Crystal; Symmetry; Theory; Absorptive part of the interband relative permittivity at 2 eV
Ca3Au2Si4; C2/m; ML-DFT (r2SCAN); 12.5
monoclinic Al4InZn3Ca2; P2/c; ML-DFT (r2SCAN); 28.3